The following values are all machine-learning estimates of the named functional's results, rather than calculations or measurements. Some random noise has been added.

ML-DFT-HSE06 puts the attachment energy (one extra neutral interstitial joining a neutral cluster, positive if bound) for an interstitial cobalt atom held at a cluster of two As substituted next to a vacancy in Ge (germanium) at 3.17 eV.
The ML-DFT-HSE06 value of the association energy (energy cost of separating the pair) for neutral pair from neutral constituents for the barium–lithium complex (Ba_Si–Li_Ge) in zinc-blende Si0.5Ge0.5 (long-range-ordered alloy) is 2.94 eV.
Note on the Zr-Ca pair (Zr_i–Ca_Ge) in zinc-blende SiGe (F-43m, No. 216, an ordered alloy): Eb (energy released on pairing) for neutral pair from neutral constituents with ML-DFT-HSE06 is 2.7 eV.
With the ML-DFT-HSE06 functional, the interstitial trapping energy (energy before capture minus energy after, neutral charge states throughout) for the Ga3V cluster in diamond-cubic Ge (Fd-3m) after capturing an interstitial iron atom works out to 2.6 eV.
